At the ML-r2SCAN+rVV10 level, a (01-1)-oriented triclinic Cs6In6As7P surface (P1) (from the bulk band edges) shows an ionization potential of 3.10 eV.